Machine-learning estimates:

triclinic C38H24Mg2N6O10 in P-1 was studied in ML-HSE06 hybrid DFT, where its estimated band gap equals 3.27 eV.
Within ML-r2SCAN meta-GGA, a-Si0.74La0.26O1.36N0.34 (remark: a learned potential made the glass) is found to have a formation energy of -2.72 eV/atom.